crystal  symmetry  functional  remark  κL,min [W/(m K)]
EuLaMg₄  P6/mmm  ML-r2SCAN  probably metallic, and in good metals electrons carry most of the heat  0.503
SrPo₄Te₃  Pm3̄m  ML-r2SCAN+rVV10  probably metallic, and in good metals electrons carry most of the heat  0.284